Surrogate-model predictions

- cubic ScS (100)/tetragonal ZrSiSe (001) interface: surrogate r2SCAN+rVV10 interfacial work of separation 1.12 J m-2